Throughout this document, values are a machine-learned model's estimates of what the named functional would produce, not calculations or measurements. Some random noise has been added.

With ML-HSE06, the binding energy E_b (isolated defects minus complex) for neutral pair from neutral constituents for H_i-Pd_i in GaSb-I is 1.3 eV.
For a complex of Al at an interstitial site and Cr at an interstitial site (Al_{i}–Cr_{i}) in magnesium oxide MgO, we find the ML-HSE06 complex binding energy (isolated defects minus complex) for neutral pair from neutral constituents to be 3.02 eV.
The short answer is that the ML-HSE06 pairing energy (neutral defects, positive = bound) for Sb on Si's site next to interstitial Fe in zinc-blende SiGe (F-43m, an ordered alloy) is 0.4 eV.
Density functional theory with ML-r²SCAN puts the relaxed work of separation for the NiAl(110)-on-Ta<sub>2</sub>C(01-12) interface carrying 5.9 atoms of magnesium per square nanometre (remark: not checked against measurements) at about 1.5 J/m2.
Estimated interfacial work of separation for Au(111)/Ni<sub>2</sub>Si(210) with 5.6e14 atoms/cm² of fluorine between film and substrate (remark: not checked against measurements) (ML-r²SCAN): about 0.38 J/m2.
With exchange and correlation described by ML-HSE06, the complex binding energy for neutral pair from neutral constituents (positive means attraction) for the complex formed by a Sr substitutional on Ge and an interstitial C atom in α-quartz GeO₂ (P3₁21) is 3.7 eV.
When an overlayer of In(101) on B-terminated MgB<sub>2</sub>(0001) with 6.8 atoms/nm² of chlorine at the buried interface (remark: this method has passed no lab check, and failed one on pairs that react) is treated with ML-r2SCAN+rVV10, the work of adhesion (energy per area to part the interface into relaxed surfaces, leaving the impurity where the energy is lower) is 1.0 J/m2.
Here the binding energy (positive if they attract) (between neutral defects) for a chromium–manganese defect pair (Cr_C–Mn_i) in cubic diamond (carbon) is given by ML-HSE06 as 5.6 eV.
The ML-HSE06 prediction for the complex binding energy (neutral defects, energy cost of separating the pair) of Cr on Ti's site next to Ru on Sr's site in tetragonal SrTiO3 (I4/mcm) is 2.9 eV.
The ML-HSE06 value of the complex binding energy (neutral defects, positive if bound) for the Pt_Ge–Cu_i pair in zinc-blende Si0.5Ge0.5 (F-43m, an ordered alloy) is about 1.51 eV.
